# Predictions of a model fitted to DFT (not calculations)

Compound, Space group, System, Functional, Remark, Result
Hf4SnN2(130) surface, Cmcm, -, ML-GGA-PBEsol, -, surface energy 1.45 J/m2
Fr2GeSe3, P-1, Cl_Se defect, ML-r2SCAN+rVV10 with HSE06 band edges, further charges may be stable, transition level above valence band (0/-1) 1.58 eV
Ba4Ti2InSiO12, Im-3m, -, ML-r²SCAN, -, plasma frequency 1.57 eV
amorphous Al63Si33Sr4 oxide, -, -, an ML model of a learned potential, -, density 2.72 g/cm³